These calculated values have been blurred a little, so none is exact

According to approximate HSE06, C on Si's site next to a vacancy of Ge in zinc-blende SiGe (space group F-43m) (an ordered alloy) (remark: C_Si–v_Ge(-2) can rearrange into a lower defect; C_Si(0) can rearrange into a lower defect; v_Ge(-3) can rearrange into a lower defect) has a binding energy when E_F lies at the conduction band's bottom of 0.63 eV.
According to approximate HSE06, the Si-on-Al substitution next to Si occupying one Al site in α-Al2O3 has an energy gain upon Si_Al(+1) + Si_Al(+1) → Si_Al–Si_Al(+2) of -0.55 eV.
At the approximate HSE06 level, a tin atom occupying a hafnium site next to substitutional zirconium on the hafnium sublattice in monoclinic HfO2 shows a binding energy for Sn_Hf(-2) + Zr_Hf(0) → Sn_Hf–Zr_Hf(-2) of 0.12 eV.
At the approximate HSE06 level, a nearest-neighbor pair of a Si_Ga substitution and lithium on the gallium site in monoclinic Ga2O3 shows a binding energy (positive if they attract) (Li_Ga(0) + Si_Ga(+1) → Li_Ga–Si_Ga(+1)) of 0.65 eV.
According to approximate HSE06, an As vacancy beside N at an As site in zinc-blende GaAs (space group F-43m) (remark: N_As–v_As can rearrange into a lower defect; v_As can rearrange into a lower defect) has a complex binding energy, N_As(0) + v_As(-1) → N_As–v_As(-1) of -0.07 eV.
At the approximate HSE06 level, a nearest-neighbor pair of a Cr interstitial and Zn at a Si site in silicon shows a binding energy of the pair in charge state 0 of 1.67 eV.
At the approximate HSE06 level, a complex of Mg replacing a Si atom and Si substituting for N in β-Si3N4 shows a binding energy of the neutral pair of 6.49 eV.
According to approximate HSE06, the Sr_Hf-Ti_Hf complex in HfZrO4 (space group Pc) (an ordered alloy) (remark: the host may rearrange around Sr_Hf–Ti_Hf(+1); a lower state of Sr_Hf–Ti_Hf(+1) may be missing; the host may rearrange around Sr_Hf(+1)) has a stabilization energy of the pair in Sr_Hf(+1) + Ti_Hf(0) → Sr_Hf–Ti_Hf(+1) of 0.26 eV.